These calculated values have been blurred a little, so none is exact

Ti on Mg's site next to interstitial H in MgO (space group Fm-3m) was studied in approximate HSE06, where its transition level ε(3+/2+) measured down from the CBM equals 3.85 eV.
Within approximate HSE06, the Sc_Zr-Si_Zr complex in monoclinic zirconia is found to have a transition level ε(0/-) measured down from the CBM of 4.45 eV.
Within approximate HSE06, the Sr_Hf-Zr_Hf complex in ferroelectric orthorhombic hafnium oxide (remark: the host may rearrange around Sr_Hf–Zr_Hf(+2); the host may rearrange around Sr_Hf–Zr_Hf(+1)) is found to have a transition level ε(2+/+) measured down from the CBM of 5.79 eV.
The B_Si-C_O complex in low quartz (silica) was studied in approximate HSE06, where its transition level ε(-/2-) measured down from the CBM equals 1.42 eV.
The N_O-Y_Hf complex in zircon-type hafnium silicate was studied in approximate HSE06, where its transition level ε(0/-) measured down from the CBM equals 5.58 eV.